Rough figures, taken from calculations and perturbed at random

SiC (space group F4̄3m), migration of the S(Si)–Vac(Si) pair, 3C, 1+ charge state, unpaired electrons: 1 / approximate r2SCAN / ΔEm for 3D migration 5.92 eV
InGaAs₂ (space group P4̄m2), migration of the Te(As)–Vac(As) pair, ordered zinc-blende, 2+ charge state / approximate r2SCAN (remark: The guest and the vacancy have formal charges of one sign, so they may repel, and be kept together only by the definition; In r2SCAN, at the highest saddle, a mostly filled level lies 0.22 eV above the host's conduction edge, so with that method's gap the defect may not hold this charge there) / migration barrier within the (0 0 1) plane 2.27 eV
HfO2 (space group P21/c), Mn migration by the interstitial mechanism, monoclinic, charge +3, unpaired electrons: 4 / approximate HSE06 / migration barrier within the (1 0 0) plane 2.99 eV
Si (space group Fd3̄m), migration of the Ga(Si)–Vac(Si) pair, diamond-cubic, 1- charge state, unpaired electrons: 2 / approximate r2SCAN / ΔEm for 3D migration 1.16 eV